Surrogate-model predictions

| compound | space group | case | theory | result |
|---|---|---|---|---|
| CuAu-I ordered InGaAs2 | P-4m2 | Ge_Ga-Li_Ga pair, an ordered alloy | ML-HSE06 | binding energy with pair and constituents neutral 0.96 eV |
| beta-Si3N4 | P63/m | Sn_Si-Ti_Si pair | ML-predicted HSE06 | binding energy for all-neutral constituents -0.02 eV |
| germanium | - | Zn on Ge's site next to interstitial Cu | estimated HSE06 | complex binding energy, Zn_Ge(-2) + Cu_i(+1) → Zn_Ge–Cu_i(-1) 0.77 eV |
| 4H-SiC | P63mc | Si on C's site next to vanadium (V, which isn't a vacancy) on C's site | ML-estimated HSE | binding energy (positive if they attract) (Fermi level at the conduction band's bottom) 0.14 eV |
| bixbyite Sc2O3 | - | F on O's site next to Se on O's site | ML-HSE06 | binding energy (positive if they attract) (F_O(+1) + Se_O(+2) → F_O–Se_O(+3)) -0.23 eV |
| rutile GeO2 | - | Si on O's site next to Y on Ge's site | estimated HSE06 | charge-neutral pair binding energy 2.36 eV |
| bulk 2H-WSe2 | - | Re on W's site next to interstitial Mn | ML-HSE06 | charge-conserving binding energy for Re_W(0) + Mn_i(+1) → Re_W–Mn_i(+1) 0.69 eV |
| α-CaF2 | - | one Cl atom in place of a host F atom as a nearest neighbour of the Sc_Ca substitutional defect | ML-estimated HSE06 | fixed-charge binding energy (q = -1) 0.74 eV |